Machine-learning estimates, not calculations

compound, method, remark, result
Ni(111) on top of Zr-terminated SrZrO3(101), ML-estimated r2SCAN+rVV10, this method failed a lab check: a work of adhesion's change between two substrates, work of separation (WoS) 1.6 J/m²
Pt(111) (Fm-3m)/SiO2(10-11) (P3_221) interface, ML-estimated r2SCAN+rVV10, this method failed a lab check: work of separation, work of interfacial separation 2.04 J/m²
K2PtCl6(100) (Fm-3m)/AgCd2GaS4(100) (Pmn2_1) interface, ML-estimated r2SCAN+rVV10, -, work of interfacial separation 0.32 J/m²
Mo(110) (Im-3m)/SrMg2As2(10-11) (P-3m1) interface, ML-estimated r2SCAN+rVV10, this method failed a lab check: work of separation, work of interfacial separation 1.61 J/m²